ML estimates for real and hypothetical materials

Within ML-r2SCAN, from the Fermi surface, Nb7PdS4 (P21) is found to have a directionally averaged Drude plasma energy of 1.86 eV.
C4H3KO4 (Pbcm) was studied in ML-r2SCAN+rVV10, where its formation energy from the elements equals -0.92 eV atom⁻¹.
Within ML-r2SCAN meta-GGA, As7Ga8Sb (P2_1) is found to have an electron effective mass m* of 0.064 m_e.
magnesium zinc oxide (MgZn2O3) (P6_3mc) was studied in ML-HSE06 with spin-orbit coupling where it matters, over all directions, where its electron effective mass m* equals 0.29 m_e.
K2Ba3HgAs2S2 (P-3m1) was studied in ML-HSE06 hybrid DFT, where its estimated VBM–CBM gap equals 1.52 eV.
intermetallic LiMnLa6 (P4/n) was studied in ML-r2SCAN+U+rVV10, where its estimated VBM–CBM gap equals 0.00 eV.
Within ML-r2SCAN+U, neutral V_{O} in CrO6SbTh (P-31c) (O-rich growth conditions) is found to have a formation energy of 4.53 eV.
Within ML-r2SCAN+rVV10 with HSE06 band edges, Li(110) on Li2CO3(001) (zabuyelite structure) is found to have an electron Schottky barrier of 1.57 eV.
Within ML-r2SCAN meta-GGA, GePtS4 (I-4) is found to have a static dielectric constant of 10.0.
intermetallic MoIn2Bi (P4/mmm) was studied in ML-r2SCAN+rVV10, where its K0 equals 85 GPa.
Within ML-r2SCAN meta-GGA, bismuth iridium oxide (Bi2IrO6) (R-3) is found to have an estimated VBM–CBM gap of 0.13 eV.
Within ML-HSE06+SOC, GaAs/Al0.5625Ga0.4375As on InP(110) (remark: this method failed a lab check) is found to have a ΔEv (GaAs relative to Al0.5625Ga0.4375As) of 0.30 eV.